# Values estimated by a neural network for possibly hypothetical materials

With ML-r2SCAN meta-GGA, we obtain for Mg2ScTi3 in Cmmm a ρλ along the most favorable axis of 24.0 ×10⁻¹⁶ Ω m². With ML-r2SCAN meta-GGA, we obtain for NiRh3Sr2 in C2/m a ρλ along the most favorable axis of 13.3 ×10⁻¹⁶ Ω m². With ML-r2SCAN meta-GGA, we obtain for Au10Ge3La2PtRu3 in Cm a ρλ along the most favorable axis of 18.0 ×10⁻¹⁶ Ω m². Calculations on BiInSeTe in Pm with ML-r2SCAN+rVV10 yield a ρλ along the most favorable axis of 342 ×10⁻¹⁶ Ω m². Calculations on Ge3Sn2Ta15 in P6/mmm with ML-r2SCAN meta-GGA yield a ρλ along the most favorable axis of 16.7 ×10⁻¹⁶ Ω m². Calculations on GeHfIr in P-62m with ML-r2SCAN meta-GGA yield a ρλ along the most favorable axis of 11.0 ×10⁻¹⁶ Ω m². Calculations on As2Fe3Zn2 in C2/m with ML-r2SCAN meta-GGA yield a ρλ along the most favorable axis of 22.9 ×10⁻¹⁶ Ω m². With ML-r2SCAN meta-GGA, we obtain for MnRhSn2 in Cmcm a ρλ along the most favorable axis of 16.4 ×10⁻¹⁶ Ω m².